At the ML-r²SCAN+rVV10 shifted to the HSE06 gap level, CsCu2Cl3 (space group Cmcm) shows a refractive index at 589 nm (along c) of 1.84.